Approximate values: calculated results with some random noise added.

Note on the As_N–Si_Ga pair in gallium nitride: binding energy E_b (positive = bound) for As_N^× + Si_Ga^• → (As_N-Si_Ga)^• with approximate HSE06 is -0.10 eV.
Our approximate r2SCAN estimate of the binding energy E_b (positive = bound) for Cl_O^• + Mg_Cu^• → (Cl_O-Mg_Cu)^•• for the Cl_O–Mg_Cu pair in cuprous oxide (#224) (remark: Cl_O–Mg_Cu can rearrange into a lower defect) is about -0.27 eV.
The approximate HSE06 prediction for the binding energy E_b (positive = bound) for Mg_Si′′ + V_Si^× → (Mg_Si-V_Si)′′ of Mg on Si's site next to a vacancy of Si in 4H-SiC (P63mc) (remark: Mg_Si–v_Si(-2) can rearrange into a lower defect; Mg_Si–v_Si can rearrange into a lower defect; v_Si can rearrange into a lower defect) is -0.4 eV.
The approximate r2SCAN binding energy E_b (positive = bound) for P_C^• + N_i′ → (P_C-N_i)^× for the P_C–N_i pair in 4H-silicon carbide (#186) (remark: N_i can rearrange into a lower defect) is about 0.69 eV.
For Cd on Ga's site next to interstitial H in zinc-blende GaP (F-43m), approximate r2SCAN gives the binding energy E_b (positive = bound) for Cd_Ga′ + H_i^• → (Cd_Ga-H_i)^× as 0.78 eV.
For reference, the approximate r2SCAN binding energy E_b (positive = bound) for As_Si^• + C_Si^× → (As_Si-C_Si)^• for As on Si's site next to C on Si's site in zinc-blende SiGe (F-43m, an ordered alloy) (remark: As_Si–C_Si(+1) can rearrange into a lower defect; C_Si(0) can rearrange into a lower defect) is -0.06 eV.
Q: What is the approximate r2SCAN binding energy E_b (positive = bound) for Cl_C^•• + Ti_Si^× → (Cl_C-Ti_Si)^•• for the Cl_C–Ti_Si pair in 4H-silicon carbide? A: 1.06 eV.
Next is the N_B–V_B pair in h-boron nitride (remark: the host may rearrange around N_B–v_B(-3); N_B–v_B(-3) may not be converged; v_B(-3) may not be converged; v_B can rearrange into a lower defect), where approximate PBE0 puts the binding energy E_b (positive = bound) for N_B^× + V_B′′′ → (N_B-V_B)′′′ at 1.08 eV.
For the binding energy E_b (positive = bound) for C_N^• + V_B^× → (C_N-V_B)^• of the C_N–V_B pair in zincblende boron nitride (remark: C_N–v_B(+1) can rearrange into a lower defect; C_N–v_B can rearrange into a lower defect), approximate PBE0 yields about 1.50 eV.
The approximate HSE06 functional places the binding energy E_b (positive = bound) for Cl_S^• + Cl_S^• → (Cl_S-Cl_S)^•• for the Cl_S–Cl_S pair in 2H-molybdenum disulfide (#194) (remark: Cl_S–Cl_S(+2) has its parts in two layers) at about -0.2 eV.
The short answer is that the approximate HSE06 binding energy E_b (positive = bound) for Mg_Sc′ + N_O^× → (Mg_Sc-N_O)′ for the Mg_Sc–N_O pair in cubic scandium oxide is about 0.00 eV.
For the binding energy E_b (positive = bound) for Hf_Al^× + Zr_Al^× → (Hf_Al-Zr_Al)^× of the Hf_Al–Zr_Al pair in aluminum nitride, approximate HSE06 yields 1.52 eV.
The table lists the approximate HSE06 binding energy E_b (positive = bound) for Fermi level at the valence band maximum for the Al_Si–Al_Si pair in α-quartz silica (#154) as 0.32 eV.
